| Compound | Symmetry | Case | Functional | Remark | Result |
|---|---|---|---|---|---|
| barium zirconium tantalum oxide (Ba3ZrTa4O15) | P4/mbm, #127 | (100) facet | ML-r2SCAN | - | surface energy 1.13 J/m2 |
| Fd-3m SrPd2(100) on P212121 BaGeO3(001), fit 2 | - | - | ML-r2SCAN+rVV10 with HSE06 band edges | this method failed a lab check | Schottky barrier Φn 0.61 eV |
| La4Si6AsPPd8 | Pm-3m | - | ML-r2SCAN, quasi-harmonic to first order | - | αV/3 at 300 K (r2SCAN) 12.2 ppm/°C |
| BiTeI | P63/mmc | - | ML-r2SCAN | - | hole eff. mass 0.78 m0 |
| β-Al1.25In0.5Ga0.25O3/β-(AlxGa1−x)2O3 (x = 0.625), (001) orientation, at the in-plane lattice constant of β-In0.25Ga1.75O3 | - | - | an ML model of a dielectric-dependent hybrid + spin-orbit coupling | this method failed a lab check | Ev(β-Al1.25In0.5Ga0.25O3) - Ev(β-Al1.25Ga0.75O3) 0.03 eV |
| LiCoGeO4 | P-1, #2 | - | ML-r2SCAN+U | - | formation energy per atom -1.77 eV per atom |
| Cs2MgSiTe4 | I-42m, #121 | Si-on-Mg antisite | ML-r2SCAN+rVV10 with HSE06 band edges | further charges may be stable | (+1/0) charge transition level above the VBM 0.89 eV |
| barium strontium rhodium germanide (BaSrRh3Ge2) | P4/m, #83 | (201) facet | ML-RPBE | - | RPBE ΔE_ads(*C) 2.38 eV |
| silver hexafluorotitanate | P4_2/mnm, #136 | - | ML-r2SCAN | - | me* 8.9 m0 |
| Tl4GeS4 | Cc | - | ML-r2SCAN | - | electronic contribution to the dielectric constant from r2SCAN 7.53 |
| TiGa8Fe2Ge9C4 | R3m, #160 | - | ML-r2SCAN | - | incompressibility 102 GPa |
| amorphous molybdenum-silicon-boron (15 at.% Mo, 59 at.% Si and 26 at.% B) | - | - | ML-r2SCAN | a learned potential made the glass | ΔEf 0.21 eV per atom |
| rubidium sodium silver hydride (RbNaAgH3) | P2_1/m, #11 | - | ML-r2SCAN | - | hole eff. mass 1.87 m0 |
| amorphous Si23.3Ta10.5O53N13.2 | - | - | ML-r2SCAN | a learned potential made the glass | static relative permittivity 7.8 |
| CuNbO3F | P-1, #2 | - | ML-HSE06 | - | high-frequency relative permittivity 3.90 |
| Pa-3 PtP2(100) on I-4 Cu2ZnGeTe4(001) | - | - | ML-r2SCAN+rVV10 with HSE06 band edges | - | Ev(PtP2) - Ev(Cu2ZnGeTe4) -0.49 eV |